# ML estimates for real and hypothetical materials

formula  symmetry  functional  elastic modulus [GPa]
CaCr4Y2  P42/mnm  ML-r2SCAN  74